README: all listed values are machine-learned estimates of what the stated method would give and should not be cited as calculations or measurements. Some random noise has been added.

Next is germanium containing the Ag interstitial attached to a monovacancy with three P substituted in its first shell, where estimated HSE06 puts the incremental binding energy (separate cluster and interstitial minus the combined complex, all neutral) at 3.8 eV.
The predicted pair stabilization energy (energy saved by combining two neutral defects into a neutral complex) for interstitial Hf immediately neighbouring one C atom in an interstitial position in zinc-blende CdTe, using estimated HSE06, is 3.62 eV.
The entry for Sn at a site normally held by Si at the plane of contact between VIr and Si(111) (remark: an idealized interface) records the estimated r2SCAN interface segregation energy as about 0.0 eV.
The interfacial segregation energy (energy at the preferred interface site, taking the semiconductor interior as zero) for a substitutional As atom at the junction of amorphous Al2Hf2O7 and Si(001) (remark: an idealized interface; a learned potential made the glass), according to estimated r2SCAN, is -0.3 eV.
For the W_i defect in the first coordination shell of the H_O substitutional defect in anatase TiO2, the defect binding energy (pair and separate parts all uncharged, positive means bound) at the estimated HSE06 level of theory is about 1.40 eV.
Our estimated HSE06 estimate of the binding energy (cost of moving the two defects far apart, all species neutral) for the nearest-neighbour configuration of Sc on the In sublattice and H occupying one O site in InGaZnO4 (P2/m) is -0.28 eV.
The estimated HSE06 pair binding strength (energy by which the neutral pair lies below its separate neutral constituents) for the nearest-neighbour pair of the Mn_i defect and an interstitial Sc atom in 3C-SiC is 2.58 eV.
Based on estimated r2SCAN, the segregation energy (energy change on moving the dopant from inside the semiconductor to its most stable interface site) for an interstitial F atom at an interface site in the LaPd3/Si(001) stack (remark: an idealized interface) is estimated at about -1.63 eV.
Evaluating the neutral-pair binding energy (positive when the pair is more stable than its separate neutral parts) for the Ni interstitial next to an interstitial S atom in germanium with estimated HSE06 gives about 1.00 eV.
For Ru(0001) on YF3(001) (β-YF3 structure) with 8.0 B atoms per square nanometre where the two meet (remark: not checked against measurements), estimated r2SCAN gives the relaxed work of separation (cost per unit area of detaching the film, with the impurity on the more favourable face) as 0.9 J/m2.
Modelling a defect pair in germanium with substitutional Cd next to substitutional Sr with estimated HSE06, one finds that the pair binding energy (energy of the isolated neutral defects minus that of the neutral pair) is 1.6 eV.
The pair dissociation energy (energy needed to split the neutral pair into isolated neutral defects) obtained with estimated HSE06 for O at an interstitial site and Mn on a host lattice site on neighbouring sites in silicon is 0.41 eV.
As for the RhSi/Ge(110) heterointerface hosting Al substituting for Ge (remark: an idealized interface), the interfacial segregation energy with estimated r2SCAN comes out at about -1.80 eV.
Within the estimated HSE06 approximation, the binding energy for a complex of Ni on the Ge sublattice and Cr at a site normally held by Si at nearest-neighbour separation in SiGe (remark: all defects neutral) takes the value 0.6 eV.
Estimated HSE06 puts the neutral-pair binding energy for a defect pair in BN (P63/mmc) with one Na atom in an interstitial position next to an interstitial Cr atom at about 1.59 eV.
Estimated r2SCAN predicts the segregation energy (negative when the best interface site is more stable than a site inside the semiconductor) for an interstitial Ag atom at the interface between TiSi2 and Ge(001) (remark: an idealized interface) to be -2.0 eV.
Estimated r2SCAN puts the relaxed work of separation for an overlayer of Ba(110) on bixbyite-type Sc2O3(110) with 8.1 Si atoms per square nanometre at the buried interface (remark: not checked against measurements) at 0.7 J/m².
